Calculated results with some random noise added

{"formula": "2H-AlN", "case": "Si_Al-Zr_Al complex", "xc": "approximate HSE06", "remark": "the host may rearrange around Si_Al–Zr_Al(-1); the host may rearrange around Si_Al–Zr_Al(-2)", "transition level above valence band (-1/-2) [eV]": 5}
{"formula": "θ-Al2O3", "sg": "C2/m", "case": "Al vacancy", "xc": "approximate HSE06", "-1/-2 thermodynamic level (from VBM) [eV]": 1.45}
{"formula": "wurtzite GaN", "case": "Li on Ga's site next to Sn on Ga's site", "xc": "approximate HSE06", "+1/0 level, VBM-referenced [eV]": 0.26}
{"formula": "silicon", "case": "interstitial Cl", "xc": "approximate HSE06", "ε(+1/0) − E_V [eV]": 1.28}
{"formula": "4H-SiC", "sg": "P63mc", "case": "Ga on Si's site next to Mg on Si's site", "xc": "approximate HSE06", "(-2/-3) level measured from the valence band maximum [eV]": 1.68}
{"formula": "Hf0.5Zr0.5O2 in hafnia's polar orthorhombic form, with Hf and Zr in alternate (001) planes", "case": "complex of Ta at a Hf site and an O vacancy", "xc": "approximate HSE06", "position of the +3/+1 level above the VBM [eV]": 3.14}
{"formula": "monoclinic Ga2O3", "case": "H_i defect and S on the O sublattice side by side", "xc": "approximate HSE06", "ε(+3/+1) above the valence band maximum [eV]": 1.17}
{"formula": "hafnon (HfSiO4)", "case": "P atom occupying a Si site", "xc": "approximate HSE06", "remark": "some electrons of P_Si(-3) may be the host's own; some electrons of P_Si(-5) may be the host's own; P_Si(-5) may not be converged", "(-3/-5) level measured from the valence band maximum [eV]": 6.93}